Machine-learning estimates, not calculations

When rhombohedral Y<sub>2</sub>C (0001) on orthorhombic FeAl<sub>3</sub>Si<sub>2</sub> (001) is calculated with ML-estimated r2SCAN+rVV10, the work per unit area to separate the interface into two free surfaces is 2.7 J/m².
We ran ML-estimated r2SCAN+rVV10 on cubic ScPd<sub>3</sub> (100) on tetragonal YSi<sub>2</sub> (001) and found that its work per unit area to separate the interface into two free surfaces is 4.6 J/m².
We ran ML-estimated r2SCAN+rVV10 on TiN(001) on CaO(001) (rock salt structure) (remark: this method failed a lab check: a work of adhesion's change between two substrates) and found that its reversible work per unit area to separate the interface into two free surfaces is 0.7 J/m².
We ran ML-estimated r2SCAN+rVV10 on fcc Cu (100) on orthorhombic SrCO<sub>3</sub> (101) (remark: this method failed a lab check: work of separation) and found that its work per unit area to separate the interface into two free surfaces is 0.7 J/m².
When hexagonal Hf<sub>5</sub>Ge<sub>3</sub> (0001) on MAX-phase Ti<sub>2</sub>AlN (0001) is calculated with ML-estimated r2SCAN+rVV10, the work per unit area to separate the interface into two free surfaces is 4.1 J/m².
We ran ML-estimated r2SCAN+rVV10 on a Cu<sub>3</sub>Au (111)/Sn-terminated orthorhombic perovskite-structured CaSnO<sub>3</sub> (010) stack (remark: this method failed a lab check: a work of adhesion's change between two substrates) and found that its reversible work per unit area to separate the interface into two free surfaces is 1.4 J/m².
We ran ML-estimated r2SCAN+rVV10 on orthorhombic Nb<sub>2</sub>B<sub>3</sub> (010) on orthorhombic CaTi<sub>2</sub>O<sub>4</sub> (021) and found that its work per unit area to separate the interface into two free surfaces is 3.5 J/m².
When Pbcm PbO(100) on Fd-3m Si(110) is calculated with ML-estimated r2SCAN+rVV10, the work per unit area to separate the interface into two free surfaces is 0.4 J/m².